{"formula": "monoclinic GeP₂", "sg": "P2₁/c", "case": "at 300 K", "xc": "ML-r2SCAN meta-GGA", "four-phonon percentage of the total scattering rate of heat-carrying phonons": 6.7}
{"formula": "Cs3InO3", "sg": "P21/c", "case": "at 300 K", "xc": "ML-r²SCAN+rVV10", "four-phonon percentage of the total scattering rate of heat-carrying phonons": 15.1}
{"formula": "tetragonal ZnP₂", "sg": "P4₃2₁2", "case": "at 300 K", "xc": "ML-r2SCAN meta-GGA", "four-phonon percentage of the total scattering rate of heat-carrying phonons": 5.9}
{"formula": "rhombohedral NiTi₄(PO₄)₆", "sg": "R-3", "case": "at 300 K", "xc": "ML-r2SCAN meta-GGA", "four-phonon percentage of the total scattering rate of heat-carrying phonons": 18.6}
{"formula": "orthorhombic Sr₄SbNTe", "sg": "Pca2₁", "case": "at 300 K", "xc": "ML-r²SCAN+rVV10", "four-phonon percentage of the total scattering rate of heat-carrying phonons": 9.8}
{"formula": "tetragonal KNaLaBiO₅", "sg": "P4/nmm", "case": "at 300 K", "xc": "ML-r2SCAN meta-GGA", "four-phonon percentage of the total scattering rate of heat-carrying phonons": 16.1}
{"formula": "monoclinic SrSO₄", "sg": "P2₁/c", "case": "at 300 K", "xc": "ML-r2SCAN meta-GGA", "four-phonon percentage of the total scattering rate of heat-carrying phonons": 19.3}
{"formula": "triclinic BaFeP₂O₇", "sg": "P-1", "case": "at 300 K", "xc": "ML-r²SCAN+U", "four-phonon percentage of the total scattering rate of heat-carrying phonons": 11.5}
{"formula": "K2GeF6", "sg": "P42/mnm", "case": "at 300 K", "xc": "ML-r2SCAN meta-GGA", "four-phonon percentage of the total scattering rate of heat-carrying phonons": 26.8}
{"formula": "orthorhombic Tl₄Si₂Te₅Se", "sg": "Pna2₁", "case": "at 300 K", "xc": "ML-r²SCAN+rVV10", "four-phonon percentage of the total scattering rate of heat-carrying phonons": 22.4}
{"formula": "triclinic SrCaSc₂Si₂N₆", "sg": "P1", "case": "at 300 K", "xc": "ML-r2SCAN meta-GGA", "four-phonon percentage of the total scattering rate of heat-carrying phonons": 8.4}
{"formula": "triclinic CaPbZr₂O₆", "sg": "P1", "case": "at 300 K", "xc": "ML-r2SCAN meta-GGA", "four-phonon percentage of the total scattering rate of heat-carrying phonons": 13.2}